Estimates for ideal, clean interfaces

| compound | functional | remark | work of separation [J/m²] |
|---|---|---|---|
| I4/mmm Gd2BiO2(001) on Pm-3m BaZrO3(100) | surrogate r2SCAN+rVV10 | this method failed a lab check: work of separation | 1.98 |
| trigonal Zr<sub>5</sub>Te<sub>6</sub> (10-10)/hexagonal NiAs (10-11) | surrogate r2SCAN+rVV10 | - | 1.57 |